# Approximate values from a learned model for materials that may not exist

ML-HSE06+SOC predicts that ZnO/Al0.1875Ga0.8125N on GaN(10−10) (remark: this method failed a lab check) has a valence band lineup (ZnO measured from Al0.1875Ga0.8125N) of 0.18 eV.

ML-r²SCAN+rVV10 gives monolayer Bi2Te3 on Cd(0001) an unrelaxed W_sep of 0.47 J/m².

ML-r²SCAN+rVV10 predicts that the TaFeSe3 homobilayer (remark: this method failed a lab check) has a work of separation W_sep of 0.314 J/m².

ML-r²SCAN+rVV10 with HSE06 band edges predicts that the interface between Fe(110) and ZrO2-ended BaZrO3(001) has an electron Schottky barrier of 1.34 eV.